Surrogate-model predictions for possibly hypothetical materials

Calculations on Ca3ZrSiGeO9 (space group P21/c) with ML-r2SCAN yield a predicted E_gap of 4.85 eV.
Calculations on RbHB2P2O9 (space group P21/c, #14) with ML-HSE06, on the structure from r2SCAN yield a high-frequency dielectric constant (HSE06) of 2.31.